Machine-learning estimates, not calculations

Crystal & Theory & Remark & W_sep [J/m^2] \\
\hline
ε-Ni₃N (101̄1)/tetragonal TiSb₂ (110) interface & surrogate r2SCAN+rVV10 & - & 3.32 \\
orthorhombic Pd₃Te₂ (110)/tetragonal Sr₄P₂O (110) interface & surrogate r2SCAN+rVV10 & this method failed a lab check: work of separation & 0.99 \\
cubic Mo₃Ga (110)/cubic Si (110) interface & surrogate r2SCAN+rVV10 & this method failed a lab check: work of separation & 3.94 \\
tetragonal TaAs (103)/cementite-type Cr₃C (011) interface & surrogate r2SCAN+rVV10 & - & 3.6 \\
hexagonal Ta₅N₆ (0001)/face-centered cubic Ag (111) interface & surrogate r2SCAN+rVV10 & - & 2.37 \\
cubic HoTe (100)/tetragonal CrO₂ (101) interface & surrogate r2SCAN+rVV10 & - & 2.64 \\
tetragonal Ta₃B₂ (110)/tetragonal Hf₂Ge (101) interface & surrogate r2SCAN+rVV10 & - & 4.36 \\
CuZn(110) on W2C(111) (ζ-Fe2N structure) & surrogate r2SCAN+rVV10 & this method has passed no lab check, and failed one on pairs that react & 3 \\
cubic YH₂ (111)/wurtz-stannite AgCd₂GaS₄ (110) interface & surrogate r2SCAN+rVV10 & this method failed a lab check: work of separation & 1.22 \\
Chevrel-phase Mo₃Te₄ (101̄1)/B2 HoHg (110) interface & surrogate r2SCAN+rVV10 & - & 1.72 \\
Pnma Ni2Si(101) on Pnma TlAgTe(001) & surrogate r2SCAN+rVV10 & this method failed a lab check: work of separation & 1.72 \\
Pm-3m PrCd(100) on Fm-3m CaO(100) & surrogate r2SCAN+rVV10 & this method failed a lab check: work of separation & 0.81 \\
orthorhombic CuSbS₂ (001)/cubic CdSe (100) interface & surrogate r2SCAN+rVV10 & - & 0.47 \\
cubic TiRu (100)/orthorhombic PtGe₂ (110) interface & surrogate r2SCAN+rVV10 & - & 3.7 \\
P-3m1 ZrS2(0001) on Pmc21 AlInN2(110) [wurtzite (10-10)] & surrogate r2SCAN+rVV10 & - & 0.58 \\
Chevrel-phase Mo₃Te₄ (101̄1)/hexagonal WC (101̄0) interface & surrogate r2SCAN+rVV10 & - & 1.1 \\